Read every value below as a machine-learned estimate of what the stated method would give, not as a calculation or measurement. Some random noise has been added.

Here the separation energy per unit area (after relaxation, impurity kept on the side that minimizes the energy) for TiAl-terminated antiperovskite-structured Ti3AlC(111) covered first with 3.3 atoms of C per square nanometre and then with Nb(110) (remark: this method has passed no lab check, and failed one on pairs that react) is given by surrogate r2SCAN+rVV10 as 5.0 J m-2.
Method: surrogate hybrid DFT (HSE06); property: binding energy (positive if they attract) (between neutral defects); structure: the complex formed by a substitutional vanadium atom and a substitutional Ni atom in diamond cubic Si; value: about 2.0 eV.
Note that the surrogate DFT (r2SCAN) segregation energy (negative when the best interface site is more stable than a site inside the semiconductor) for N occupying one Ge site at the interface of amorphous PrYO3 on Ge(100) (remark: an idealized interface; a learned potential made the glass) is -2.1 eV.
Our surrogate hybrid DFT (HSE06) estimate of the binding energy (neutral pair from neutral constituents, energy released on pairing) for a V_O-Cᵢ pair in tetragonal tin(II) oxide is 1.7 eV.
Question: For a film of Pt(111) on scheelite-structured SrMoO4(001) with H impurities at 1.4e15 cm⁻² at the interface (remark: this method failed a lab check: a work of adhesion's change between two substrates), what is the interfacial work of separation (both surfaces relaxed, impurity retained by the one that binds it more strongly) in surrogate r2SCAN+rVV10? Answer: 0.5 J m-2.
In the surrogate r2SCAN+rVV10 description of the TiAl(101)/β-YF3-structured YF3(010) boundary decorated with 2/3 ML of Mn (remark: this method failed a lab check: a work of adhesion's change between two substrates), the relaxed work of separation (cost per unit area of detaching the film, with the impurity on the more favourable face) is about 0.5 J m-2.
Within the surrogate hybrid DFT (HSE06) approximation, the pairing energy for neutral defects (energy released on pairing) for a defect pair of a bismuth atom occupying a nitrogen lattice site and scandium at an interstitial site in h-BN takes the value 0.78 eV.
[surrogate DFT (r2SCAN)] The relaxed work of separation for a film of Cu(111) on Ga2O3(010) (β-gallia type) with 5.1 atoms/nm² of Al at the interface (remark: not checked against measurements) is 2.0 J m-2.
For a single Li atom replacing Te immediately neighbouring an added vanadium atom on top of the layer in 1L MoTe2, the surrogate hybrid DFT (HSE06) binding energy (energy released when two neutral defects form a neutral pair) is about 0.8 eV.
The minimum segregation energy (interface minus semiconductor interior, at the most favourable site) for C occupying one Si site placed at the Li-on-Si(100) interface (remark: an idealized interface), according to surrogate DFT (r2SCAN), is about -1.08 eV.
The predicted association energy for neutral defects (> 0 is attractive) for the (C_As–H_i) defect complex in zinc-blende GaAs, using surrogate hybrid DFT (HSE06), is 2.1 eV.
Using surrogate r2SCAN+rVV10, we find that the interfacial work of separation (both surfaces relaxed, impurity retained by the one that binds it more strongly) for In(101) on Al-terminated aluminium diboride-structured AlB2(0001) with a sheet density of 8.6e14 S atoms per cm² where the two meet (remark: this method has passed no lab check, and failed one on pairs that react) is 0.53 J m-2.
